# Learned estimates of DFT results for known or invented materials (not simulated directly)

| Crystal | Functional | Remark | Young modulus [GPa] |
|---|---|---|---|
| H68B16P16 glass | ML-r2SCAN | a learned potential made the glass; the modulus is about 15% above a fully relaxed glass's | 59 |